# Output of a DFT surrogate (not simulated directly)

KZn2(HPO4)(PO4) (P-1), Li on Zn's site by ML-DD-RSH-CAM (remark: further charges may be stable) -> transition level above valence band (0/-1) 3.22 eV
SnZnCu2SeS3 (P1), Cu vacancy defect by ML-r2SCAN with HSE06 band edges (remark: further charges may be stable) -> transition level above valence band (0/-1) 0.03 eV